These calculated values have been blurred a little, so none is exact

1. rutile GeO2 (P42/mnm), diffusion of interstitial silver, q=+2, unpaired electrons: 1: approximate DFT-r2SCAN [0 0 1] migration barrier 0.39 eV